This document contains no calculations or measurements, only machine-learned estimates of what each named method would give. Some random noise has been added.

Method: surrogate r2SCAN; property: work of separation (relaxed separated slabs minus the joined interface, per unit area, with the impurity on its preferred side); structure: Au(001)/V-ended VB2(0001) (aluminium diboride structure) with 2.2 atoms/nm² of Cl between film and substrate (remark: not checked against measurements); value: 2.6 J/m².
The surrogate HSE06 value of the pair binding energy (neutral charge states, negative if unbound) for Te on the Ge sublattice with substitutional Mg as its nearest neighbour in germanium is 2.4 eV.
Based on surrogate r2SCAN, the work of separation for a layer of Cd(0001) on a substrate of YTaO4(-111) (M′-fergusonite structure) with Cl at an areal density of 13.0 nm^-2 sandwiched between them (remark: not checked against measurements) is estimated at 0.0 J/m2.
If surrogate HSE06 is used for the nearest-neighbour pair of H at a site normally held by Ge and Ru at an interstitial site in SiGe, ordered as zinc blende (the real alloy is random), the resulting neutral-pair binding energy (positive when the pair is more stable than its separate neutral parts) is 3.3 eV.
For substitutional P adjacent to an interstitial Mo atom in Ge (Fd-3m), the binding energy (energy released when two neutral defects form a neutral pair) at the surrogate HSE06 level of theory is 0.81 eV.
The pair binding energy for interstitial Ag as a nearest neighbour of the Na interstitial in cuprite Cu2O (remark: all defects neutral), according to surrogate HSE06, is 1.5 eV.
